Surrogate-model predictions

compound & symmetry & system & method & result \\
\hline
bixbyite indium sesquioxide & - & interstitial nickel complexed with titanium at the indium position & estimated HSE06 & binding energy (positive if they attract) (Ti_In(+1) + Ni_i(+2) → Ti_In–Ni_i(+3)) -0.56 eV \\
wurtzite GaN & P63mc & Ga on N's site next to Hf on Ga's site & surrogate HSE06 & binding energy (positive if they attract) (Ga_N(-2) + Hf_Ga(+1) → Ga_N–Hf_Ga(-1)) 1.3 eV \\
hexagonal boron nitride & - & lithium at the boron position complexed with arsenic at the nitrogen position & ML-predicted HSE06 & binding energy (positive if they attract) (Fermi level at the conduction band's bottom) 0.5 eV \\
C & Fd-3m & As on C's site next to interstitial Cu & surrogate HSE06 & binding energy (positive if they attract) (As_C(+1) + Cu_i(0) → As_C–Cu_i(+1)) 0.18 eV \\
θ-aluminium oxide & - & silicon at the aluminum position complexed with phosphorus at the aluminum position & ML-HSE06 & binding energy (positive if they attract) (Fermi level at mid-gap) -0.93 eV \\
diamond cubic elemental silicon & No. 227 & interstitial chromium complexed with an arsenic substitutional & estimated HSE06 & binding energy (positive if they attract) (Fermi level at mid-gap) -0.41 eV \\
zincblende SiGe & - & interstitial hydrogen complexed with selenium at the silicon position, ordered mixed crystal & surrogate HSE06 & binding energy (positive if they attract) (between neutral defects) 1.29 eV \\
wurtzite zinc(II) oxide & No. 186 & interstitial potassium complexed with sodium at the zinc position & estimated HSE06 & binding energy (positive if they attract) (Na_Zn(-1) + K_i(+1) → Na_Zn–K_i(0)) 0.69 eV \\
low quartz (silicon dioxide) & - & interstitial carbon complexed with rhenium at the silicon position & estimated HSE06 & binding energy (positive if they attract) (between neutral defects) 2.73 eV \\
4H-SiC & P63mc & S on C's site next to interstitial Mn & surrogate HSE06 & binding energy (positive if they attract) (Fermi level at mid-gap) -0.56 eV \\
zincblende zinc(II) selenide & No. 216 & phosphorus at the zinc position complexed with calcium at the zinc position & estimated HSE06 & binding energy (positive if they attract) (Ca_Zn(0) + P_Zn(+1) → Ca_Zn–P_Zn(+1)) 0.32 eV \\
polar orthorhombic hafnium dioxide & No. 29 & interstitial hydrogen complexed with tin at the hafnium position & surrogate HSE06 & binding energy (positive if they attract) (Sn_Hf(0) + H_i(-1) → Sn_Hf–H_i(-1)) 0.43 eV \\
β-gallia & No. 12 & tungsten at the gallium position complexed with sodium at the gallium position & ML-estimated HSE06 & binding energy (positive if they attract) (Na_Ga(-2) + W_Ga(+3) → Na_Ga–W_Ga(+1)) 2.57 eV \\
HfZrO4 & Pc & Sc on Hf's site next to Ti on Zr's site, an ordered alloy & surrogate HSE06 & binding energy (positive if they attract) (Sc_Hf(0) + Ti_Zr(+1) → Sc_Hf–Ti_Zr(+1)) 0.22 eV \\
cubic indium(III) phosphide & No. 216 & vacancy on the phosphorus sublattice complexed with manganese at the indium position & surrogate HSE06 & binding energy (positive if they attract) (between neutral defects) 1.56 eV \\
2H-aluminium nitride & - & cadmium at the aluminum position complexed with carbon at the nitrogen position & estimated HSE06 & binding energy (positive if they attract) (between neutral defects) 1.16 eV \\